Estimates, from a fitted model

For each compound: ML-estimated fundamental band gap [eV]; ML-estimated enthalpy of formation from the elements [eV atom⁻¹]; ML-estimated bulk modulus B [GPa]; ML-estimated thermal conductivity k [W/(m K)]; ML-estimated melting temperature [K]
GeSiTe3 [R-3, rhombohedral], 0.79 -0.15 30 1.18 774
InTl0.84F0.12Cl2.88, 3.44 -1.25 20 0.432 569
Au2K2S4Si [P-1, triclinic], 3.00 -0.86 19 0.83 979
Co0.68Zn0.32Fe2O4 [Fd-3m, cubic], 1.75 -1.66 180 6.4 1688
BeCr0.04Al1.96O4 [Pnma], 6.92 -3.40 240 25.4 2202
Co2O9S2Ti, 2.70 -1.83 70 2.19 1166
GeSe0.8S0.2, 1.25 -0.29 37 1.37 863
Cs3Sb1.29Bi0.71Cl9 [P321, trigonal], 2.80 -1.59 14 0.307 861